crystal	symmetry	theory	linear spin-splitting coefficient of the conduction band [eV Å]
orthorhombic BiSeBr	Pmmn	ML-r2SCAN + spin-orbit coupling	0.0000
monoclinic ScCuSeS	P21/c	ML-r2SCAN + spin-orbit coupling	0.0000